C9H15NOS (P-1), (212) surface by ML-r2SCAN → ionization potential 5.03 eV
(011) Dy₂MnTcO₆ surface (P2₁/c) by ML-r2SCAN (remark: 4f levels left out) → ionization potential 3.64 eV
(130) AgZnSbS₃ surface (C222₁) by ML-r2SCAN → ionization potential 5.68 eV
(110) GeS surface (P2₁3) by ML-r2SCAN+rVV10 → ionization potential 5.47 eV
(100) Li₂CuVS₄ surface (P4̄2m) by ML-r2SCAN → ionization potential 4.48 eV
Pb4HgF10 (R-3m), (01-15) surface by ML-r2SCAN → ionization potential 7.00 eV
Ca2BeAlO3(PO4) (P21), (101) surface by ML-r2SCAN → ionization potential 5.85 eV
(100) GaZrF₅ surface (Cmce) by ML-r2SCAN → ionization potential 6.61 eV
SrAg2S2 (P-3m1), (0001) surface by ML-r2SCAN → ionization potential 5.11 eV
(101) Hf₃Sc₂Sn₅Bi₄Br₂O₂₄ surface (P1̄) by ML-r2SCAN+rVV10 → ionization potential 6.33 eV
(100) BeGa₂SiAs₄ surface (I4̄2m) by ML-r2SCAN+rVV10 → ionization potential 5.22 eV
(001) CdSiO₃ surface (Pmma) by ML-r2SCAN+U+rVV10 → ionization potential 7.01 eV